Surrogate-model predictions

estimated r²SCAN+rVV10 gives Pm3̄m HoHg(100) with an Im3̄m W(110) overlayer a work of separation W_sep of 3.41 J m⁻².

estimated r²SCAN+rVV10 gives I4/mcm CuAl₂(211) with a P6₃/mmc V₂AlC(101̄0) overlayer a work of separation W_sep of 2.5 J m⁻².

estimated r²SCAN+rVV10 predicts that Fm-3m Rh(110) on Fm-3m ThP(100) has a work of separation W_sep of 3.62 J m⁻².

estimated r²SCAN+rVV10 predicts that F4̄3m GaN(110) with a Pnma BeAl₂O₄(100) overlayer has a work of separation W_sep of 3.2 J m⁻².

estimated r²SCAN+rVV10 gives Pm3̄m TlCl(100) with an I4/mmm Ca₄Bi₂O(001) overlayer a work of separation W_sep of 0.37 J m⁻².

estimated r²SCAN+rVV10 gives R3̄m Sr₃V₂O₈(0001) with a P6₃/mmc MoSe₂(0001) overlayer a work of separation W_sep of 0.35 J m⁻².